These calculated values have been blurred a little, so none is exact.

Going by approximate hybrid DFT (HSE06), the energy on the Si site in the third Si0.75Ge0.25 atomic layer relative to the main interface site for the Si/Si0.75Ge0.25(001) heterostructure with Al replacing an interfacial Ge or Si atom (1.66×10¹⁴ per cm²) (remark: the alloy is an ordered stand-in) should be about -0.01 eV.
Result for Mg substituting for Ge or Si at the Ge/Si(001) heterointerface (1.69×10¹⁴ per cm²), approximate DFT (r2SCAN) level, energy at the substitutional site in the second Si atomic layer relative to the main interface site: 0.96 eV.
Method: approximate hybrid DFT (HSE06); property: E(interstitial in GaAs bulk) − E(main interface site); structure: an interstitial fluorine atom at the interface of Al0.25Ga0.75As grown on (001)-oriented GaAs (1.56×10¹⁴ per cm²); value: 0.6 eV.
The relative energy E_rel at the silicon site in the 1st atomic plane of Si0.5Ge0.5 (main interface site taken as zero) that approximate DFT (r2SCAN) assigns to indium substituted for germanium or silicon at the interface of Si0.5Ge0.5 grown on Si(001) (1.69×10¹⁴ per cm²) (remark: the alloy is an ordered stand-in) is about 0.12 eV.
The approximate DFT (r2SCAN) number for the energy with respect to the main interfacial site when replacing Ge in the first atomic layer of germanium of Pb in place of Ge or Si at the interface of Ge on Si(110) (1.59×10¹⁴ per cm²) is -0.02 eV.
Approximate DFT (r2SCAN) puts the relative energy (Si site in bulk-like Si0.5Ge0.5 vs. main interface site) for substitutional Bi on Ge or Si sites at the Si0.5Ge0.5/Ge(001) interface (1.55×10¹⁴ per cm²) (remark: the alloy is an ordered stand-in) at 0.08 eV.
The approximate DFT (r2SCAN) result for the E(Ge site, interior of Ge) − E(main interface site) of Tl in place of Ge or Si at the interface of Ge on Si0.25Ge0.75(001) (1.59×10¹⁴ per cm²) (remark: the alloy is an ordered stand-in) is about 0.02 eV.
In this work, the E(interstitial in Al0.25Ga0.75N bulk) − E(main interface site) for an interstitial fluorine atom at the interface of Al0.25Ga0.75N grown on (0001)-oriented GaN (2.85×10¹⁴ per cm²) at the approximate DFT (r2SCAN) level is about 0.05 eV.
Approximate hybrid DFT (HSE06) predicts the dopant energy on the Ga lattice site in the second GaSb atomic layer from the interface, relative to the primary interface site for the Al-on-Ga substitutional defect at the interface of InAs on (001)-oriented GaSb (1.33×10¹⁴ per cm²) to be 0.0 eV.
In approximate DFT (r2SCAN), the energy at the substitutional site in the third Si atomic layer relative to the main interface site associated with C substituting for Ge or Si at the Ge/Si(001) heterointerface (1.69×10¹⁴ per cm²) is about 0.0 eV.
The entry for the GaAs/Ge(001) heterojunction with Cu incorporated interstitially at the interface (1.55×10¹⁴ per cm²) (remark: another sort of site lies lower) records the approximate DFT (r2SCAN) energy change on moving from the main interface site to an interstitial site in the interface as about 0.0 eV.
For reference, the approximate DFT (r2SCAN) dopant energy on the Al lattice site in the second In0.5Al0.5As atomic layer from the interface, relative to the primary interface site for B in place of Al or In at the interface of In0.5Al0.5As on InP(001) (1.43×10¹⁴ per cm²) is about 0.1 eV.
[approximate DFT (r2SCAN)] The energy change on moving from the main interface site to an interstitial site in the interface for Cu as an interstitial at the interface of In0.5Ga0.5P on GaAs(001) (1.56×10¹⁴ per cm²) is 0.0 eV.
The approximate DFT (r2SCAN) prediction for the energy of the interstitial configuration in the interior of silicon, measured from the primary interface site of Cl as an interstitial at the interface of Si0.75Ge0.25 on Si(001) (1.69×10¹⁴ per cm²) (remark: the alloy is an ordered stand-in) is about 0.1 eV.
